# Output of a DFT surrogate for possibly hypothetical materials (not simulated directly)

With ML-r2SCAN, we obtain for tetragonal Ba2Mg2Zn3Te3S4 (I-42m) an electron band mass of 0.33 m_e. With ML-r2SCAN, we obtain for orthorhombic Ca2MgTl5TcAu4 (Imm2) an E_f of -0.28 eV per atom. With ML-r2SCAN, we obtain for tetragonal MgIr4Al3 (P4/mmm) an unscreened plasma frequency of 5.68 eV. With ML-r2SCAN, we obtain for a dilute Sc dopant in hexagonal Hf (hafnium metal) (P63/mmc) a dissolution energy from the elemental solute of 0.02 eV. With ML-r2SCAN, we obtain for a neutral S vacancy in B22P4S3 (C2/m) (S-rich) a formation energy E_f of 4.69 eV. With ML-r2SCAN+rVV10, we obtain for a perovskite lanthanum lutetium oxide (111)/orthorhombic ScAlN2(010) [wurtzite (10-10)] junction, fit 2 (remark: this method failed a lab check) a work of separation of 2.08 J/m2. Calculations on hexagonal PrCoPbH2 (P63/mmc) with ML-r2SCAN (remark: 4f levels left out) yield an estimated electronic band gap of 0.00 eV. With ML-r2SCAN+rVV10 with HSE06 band edges, we obtain for silica(001) [I-42d] covered by hexagonal niobium diselenide (0001) (remark: this method failed a lab check) an electron Schottky barrier of 3.34 eV.